Estimates, from a fitted model

# ML-estimated coefficient of thermal expansion [10⁻⁶/K]; ML-estimated heat of formation [eV/atom]; ML-estimated thermal conductivity k [W/(cm K)]
GaInNZr (P63/mmc): 12.3 -0.8 0.225
BaGa2GeSe5.52O0.48: 11.0 -1.1 0.0063
Ca2O3: 13.7 -2.7 0.062
Ba2Sb2GeIn2Se10: 14.6 -0.9 0.00423
Hf0.8Cr0.2O1.925: 6.6 -3.5 0.0316
DyNaO8W2: 10.4 -2.7 0.0269
Nd6O19Si5: 10.6 -3.6 0.0163
Fe2O12Ti3Zn3: 8.6 -2.5 0.0356